Machine-learning estimates, not calculations

estimated HSE06 hybrid DFT run on zinc-blende InP (space group F-43m), Nb on In's site next to interstitial Co finished: Eb (EF at the VBM, positive = bound) = -0.9 eV
ML-HSE06 hybrid DFT run on monoclinic HfO2, In_Hf–Re_Hf center (remark: shallow levels aren't counted) finished: (−2/−3) defect level above the top of the valence band = 5.32 eV
ML-estimated HSE06 hybrid DFT run on β-Si3N4 (space group P63/m), Li on Si's site next to Si on N's site finished: Eb (Li_Si^+1 + Si_N^+2 → (Li_Si-Si_N)^+3, positive = bound) = 8.53 eV
ML-HSE06 hybrid DFT run on hexagonal La2O3 (space group P-3m1), C_La–Mo_La center (remark: shallow levels aren't counted) finished: (+4/+3) defect level above the top of the valence band = 2.26 eV